Machine-learning estimates, not calculations

Task: estimate the estimated r²SCAN+rVV10 result for a film of cubic HfB₁₂(110) on CsCl-type LiTl(100).
Answer: work of interfacial separation 2.62 J/m²

Q: What does estimated r²SCAN+rVV10 give for I4/mcm W2B(001) on I-42d ZnGeAs2(100) (remark: this method failed a lab check: work of separation)?
A: The work of interfacial separation is 3.21 J/m².

Task: estimate the estimated r²SCAN+rVV10 result for a film of tetragonal ZrAl₃(001) on WC-type MoP(0001).
Answer: work of interfacial separation 4.89 J/m²

Q: What does estimated r²SCAN+rVV10 give for a film of trigonal GaAsO₄(0001) on palmierite-type Ba₃P₂O₈(0001)?
A: The work of interfacial separation is 1.17 J/m².

Q: What does estimated r²SCAN+rVV10 give for a film of tetragonal Rb₂HgO₂(001) on cubic KCl(100)?
A: The work of interfacial separation is 0.16 J/m².

Task: estimate the estimated r²SCAN+rVV10 result for F-43m GaSb(100) on P42/ncm AuBr(001).
Answer: work of interfacial separation 0.36 J/m²

Task: estimate the estimated r²SCAN+rVV10 result for Pm-3m BaSnO3(100) on P-4m2 InGaAs2(001) [zincblende (100)].
Answer: work of interfacial separation 1.47 J/m²

Q: What does estimated r²SCAN+rVV10 give for a film of cubic LaRh₂(111) on orthorhombic Pd₃B(010)?
A: The work of interfacial separation is 3.48 J/m².